These calculated values have been blurred a little, so none is exact

baddeleyite-type hafnia, defect pair of a S substitutional on O and a W substitutional on Hf
functional: approximate HSE06 hybrid DFT
remark: a level of S_O–W_Hf may be missing
(2+/4+) CTL above the VBM: 1.59 eV

gallium(III) nitride, defect pair of a B substitutional on Ga and a Mn substitutional on Ga
functional: approximate HSE06 hybrid DFT
pairing energy (positive if bound) for B_Ga^0 + Mn_Ga^+ → (B_Ga–Mn_Ga)^+: 0.49 eV

rhombohedral LaAlO3 in R-3c, Hf on Al's site next to Mg on Al's site
functional: approximate HSE06 hybrid DFT
pairing energy (positive if bound) for neutral defects: 4.94 eV

α-quartz SiO2 in P3221, C on Si's site next to Ga on Si's site
functional: approximate HSE06 hybrid DFT
remark: the host may rearrange around C_Si–Ga_Si(+1)
(0/+) CTL below the CBM: 7.63 eV

HfZrO4 in Pc, Sr on Hf's site next to Y on Zr's site, an ordered alloy
functional: approximate HSE06 hybrid DFT
pairing energy (positive if bound) for E_F = E_v + E_g/2: -0.24 eV

wurtzite ZnO in P63mc, F on O's site next to Sn on Zn's site
functional: approximate HSE06 hybrid DFT
pairing energy (positive if bound) for F_O^+ + Sn_Zn^+ + e⁻ → (F_O–Sn_Zn)^+: 0.58 eV

2H-molybdenum disulphide in P63/mmc, defect pair of a N substitutional on S and a S vacancy defect
functional: approximate HSE06 hybrid DFT
pairing energy (positive if bound) for N_S^- + Vac_S^0 → (N_S–Vac_S)^-: 0.24 eV

silicon, defect pair of substitutional Sb and a N interstitial defect
functional: approximate HSE06 hybrid DFT
(+/2+) CTL above the VBM: -0.06 eV

h-boron nitride in P63/mmc, defect pair of a N antisite on the B site and a B vacancy defect
functional: approximate HSE06 hybrid DFT
remark: N_B–v_B(+3) can rearrange into a lower defect; a lower state of N_B–v_B(+3) may be missing; N_B–v_B(+3) may not be converged; N_B–v_B(+2) may not be converged
(2+/3+) CTL above the VBM: 0.02 eV

gallium(III) arsenide, defect pair of a S substitutional on As and a Ga vacancy defect
functional: approximate HSE06 hybrid DFT
remark: v_Ga can rearrange into a lower defect
pairing energy (positive if bound) for S_As^+ + Vac_Ga^3- → (S_As–Vac_Ga)^2-: 1.72 eV

bromellite (beryllia), defect pair of a B substitutional on Be and an O vacancy defect
functional: approximate HSE06 hybrid DFT
remark: B_Be–v_O can rearrange into a lower defect
pairing energy (positive if bound) for E_F = E_v + E_g/2: -0.02 eV

monoclinic ZrO2 in P21/c, Si on Zr's site next to interstitial O
functional: approximate HSE06 hybrid DFT
pairing energy (positive if bound) for Si_Zr^0 + O_i^0 → (Si_Zr–O_i)^0: 0.46 eV

tetragonal STO in I4/mcm, defect pair of a Mg substitutional on Ti and a Mg substitutional on Ti
functional: approximate HSE06 hybrid DFT
remark: sensitive to the host's soft mode; the perfect host can distort, which the reference lacks; the host may rearrange around Mg_Ti–Mg_Ti(0); the host may rearrange around Mg_Ti–Mg_Ti(-2)
(2−/0) CTL above the VBM: 1.13 eV

cubic Sc2O3 in Ia-3, F on O's site next to Zr on Sc's site
functional: approximate HSE06 hybrid DFT
(−/0) CTL below the CBM: -0.08 eV

Si2N2O in Cmc21, N on O's site next to N on O's site
functional: approximate HSE06 hybrid DFT
pairing energy (positive if bound) for N_O^- + N_O^- → (N_O–N_O)^2-: -0.53 eV

rutile titania, diffusion of the In_Ti-Vac_Ti complex, charge state -5
functional: approximate r2SCAN meta-GGA
remark: The guest and the vacancy have formal charges of one sign, so they may repel, and be kept together only by the definition
3D migration barrier: 1.54 eV